Surrogate-model predictions

With ML-estimated HSE06 hybrid DFT, we obtain for Mn migration by the interstitial mechanism in Al2O3 (space group R-3c) (corundum, charge +2) a migration barrier of 3.49 eV.
Calculations on diffusion of the $\mathrm{Cl_{As}}$-$\mathrm{V_{As}}$ complex in zinc-blende GaAs (space group F$\bar{4}$3m) (+3 charge state) with ML-HSE06 hybrid DFT yield a migration barrier of 2.34 eV.
Calculations on ruthenium interstitial migration in monoclinic HfO$_{2}$ (space group P2$_{1}$/c) (+1 charge state) with ML-r2SCAN meta-GGA yield a migration barrier of 3.13 eV.
With estimated r2SCAN meta-GGA, we obtain for Br migration by the interstitial mechanism in CaF2 (space group Fm-3m) (fluorite-type, charge -1) a migration barrier of 0.79 eV.
With ML-estimated r2SCAN meta-GGA, we obtain for diffusion of the $\mathrm{Li_{Si}}$-$\mathrm{V_{Si}}$ complex in diamond-cubic Si (space group Fd$\bar{3}$m) (+1 charge state) a migration barrier of 1.3 eV.
Calculations on nickel interstitial migration in wurtzite ZnO (space group P6$_{3}$mc) (neutral) with estimated r2SCAN meta-GGA yield a migration barrier of 0.72 eV.
With estimated HSE06 hybrid DFT, we obtain for tin interstitial migration in cuprite Cu$_{2}$O (space group Pn$\bar{3}$m) (+2 charge state) a migration barrier of 0.75 eV.
Calculations on diffusion of the $\mathrm{Mn_{Mg}}$-$\mathrm{V_{Mg}}$ complex in rock-salt MgO (space group Fm$\bar{3}$m) (-2 charge state) with ML-predicted r2SCAN meta-GGA yield a migration barrier of 2.16 eV.
With estimated r2SCAN meta-GGA, we obtain for Hf migration by the vacancy mechanism in Ge (space group Fd-3m) (diamond-cubic, on Ge's site, paired with a vacancy of Ge, charge +1) a migration barrier of 1.83 eV.
Calculations on magnesium interstitial migration in zinc-blende ZnTe (space group F$\bar{4}$3m) (neutral) with estimated r2SCAN meta-GGA yield a migration barrier of 0.98 eV.
Calculations on diffusion of the $\mathrm{B_{N}}$-$\mathrm{V_{N}}$ complex in WC-type TaN (space group P$\bar{6}$m2) with ML-r2SCAN meta-GGA yield a migration barrier of 4.53 eV.
Calculations on tellurium interstitial migration in monoclinic ZrO$_{2}$ (space group P2$_{1}$/c) (-2 charge state) with estimated HSE06 hybrid DFT yield a migration barrier of 1.89 eV.